Machine-learning estimates, not calculations

At the ML-predicted r2SCAN+rVV10 level, RuAl(110) on Bi2O3(−101) (bismite structure) (remark: this method failed a lab check: a work of adhesion's change between two substrates) shows a work of separation W_sep of 1.51 J/m^2.

At the ML-predicted r2SCAN+rVV10 level, TiSi2 (010) (Cmcm) grown on Ni2Si (101) shows a work of separation W_sep of 3.76 J/m^2.

At the ML-predicted r2SCAN+rVV10 level, VNi3 (101) grown on ZrW2 (110) shows a work of separation W_sep of 5.77 J/m^2.

At the ML-predicted r2SCAN+rVV10 level, Ni3Ge (110) grown on Mo5Si3 (110) shows a work of separation W_sep of 5.3 J/m^2.

According to ML-predicted r2SCAN+rVV10, ZrB2 (10-11) grown on BaSrTi2O6 (100) [perovskite (110)] (remark: this method failed a lab check: work of separation) has a work of separation W_sep of 1.83 J/m^2.

At the ML-predicted r2SCAN+rVV10 level, SrRuO3 (100) grown on CdTe (110) (remark: this method failed a lab check: work of separation) shows a work of separation W_sep of 0.67 J/m^2.

According to ML-predicted r2SCAN+rVV10, the Fe (110)/rock salt-type KBr (001) interface (remark: this method failed a lab check: a work of adhesion's change between two substrates) has a work of separation W_sep of 0.43 J/m^2.

At the ML-predicted r2SCAN+rVV10 level, YGe (001) grown on cubic GeTe (100) (remark: this method failed a lab check: work of separation) shows a work of separation W_sep of 1.24 J/m^2.

At the ML-predicted r2SCAN+rVV10 level, HfN (100) grown on TaTe2 (20-1) shows a work of separation W_sep of 1.51 J/m^2.

According to ML-predicted r2SCAN+rVV10, MoP2 (010) grown on Pr2O2S (01-11) (remark: this method failed a lab check: work of separation) has a work of separation W_sep of 0.73 J/m^2.

At the ML-predicted r2SCAN+rVV10 level, B6O (01-12) grown on Cu3TaS4 (110) shows a work of separation W_sep of 1.05 J/m^2.

According to ML-predicted r2SCAN+rVV10, Fm-3m Pd(100) on I41md TaAs(103) has a work of separation W_sep of 3.27 J/m^2.

At the ML-predicted r2SCAN+rVV10 level, Sr2Ta2O7 (010) grown on rhombohedral CuAlO2 (01-12) shows a work of separation W_sep of 0.83 J/m^2.

At the ML-predicted r2SCAN+rVV10 level, SrY2O4 (001) grown on InSe (0001) (P-6m2) shows a work of separation W_sep of 0.42 J/m^2.

According to ML-predicted r2SCAN+rVV10, fcc Co (100) grown on Sr3Sn2O7 (100) (remark: this method failed a lab check: work of separation) has a work of separation W_sep of 0.76 J/m^2.

According to ML-predicted r2SCAN+rVV10, VIr3 (111) grown on Dy (0001) has a work of separation W_sep of 4.24 J/m^2.